Estimates for ideal, clean interfaces

{"formula": "Pd3Sn(100)/SrHg(100)", "xc": "estimated r2SCAN+rVV10", "interfacial work of separation [J/m^2]": 2.81}
{"formula": "MgCu2(111)/SrGa4(103)", "xc": "estimated r2SCAN+rVV10", "interfacial work of separation [J/m^2]": 2.2}
{"formula": "Pm-3m PrMg(110) on P63mc GaN(11-20)", "xc": "estimated r2SCAN+rVV10", "remark": "this method failed a lab check: work of separation", "interfacial work of separation [J/m^2]": 2.38}
{"formula": "TiAl(001)/Mn5Ge3(10-10)", "xc": "estimated r2SCAN+rVV10", "interfacial work of separation [J/m^2]": 3.83}
{"formula": "LaMg3(110)/LaCrO3(100)", "xc": "estimated r2SCAN+rVV10", "remark": "this method failed a lab check: work of separation", "interfacial work of separation [J/m^2]": 2.11}
{"formula": "I4/mcm Ta2Ni(101) on Im-3m Li(110)", "xc": "estimated r2SCAN+rVV10", "interfacial work of separation [J/m^2]": 2.22}
{"formula": "TiC(100)/RuO2(110)", "xc": "estimated r2SCAN+rVV10", "interfacial work of separation [J/m^2]": 3.06}
{"formula": "K3Bi(0001)/SrAl4O7(100)", "xc": "estimated r2SCAN+rVV10", "interfacial work of separation [J/m^2]": 0.81}
{"formula": "Fm-3m ScAs(100) on Cmcm AgCuS(010)", "xc": "estimated r2SCAN+rVV10", "remark": "this method failed a lab check: work of separation", "interfacial work of separation [J/m^2]": 1.06}
{"formula": "Fm-3m KCl(110) on Pnma YScO3(100)", "xc": "estimated r2SCAN+rVV10", "interfacial work of separation [J/m^2]": 0.65}
{"formula": "PtGeSe(010)/FeAs2(101)", "xc": "estimated r2SCAN+rVV10", "interfacial work of separation [J/m^2]": 1.61}
{"formula": "Cu(100)/MgSiN2(010)", "xc": "estimated r2SCAN+rVV10", "remark": "this method failed a lab check: work of separation", "interfacial work of separation [J/m^2]": 1.67}
{"formula": "RbO(011)/Ba3P2O8(0001)", "xc": "estimated r2SCAN+rVV10", "interfacial work of separation [J/m^2]": 0.34}
{"formula": "Pm-3n Nb3Au(100) on Pa-3 CuS2(100)", "xc": "estimated r2SCAN+rVV10", "interfacial work of separation [J/m^2]": 3.91}
{"formula": "Pnnm FeAs2(101) on Fm-3m CsF(100)", "xc": "estimated r2SCAN+rVV10", "interfacial work of separation [J/m^2]": 0.34}
{"formula": "ErNiSb(110)/hexagonal BN(0001)", "xc": "estimated r2SCAN+rVV10", "interfacial work of separation [J/m^2]": 0.43}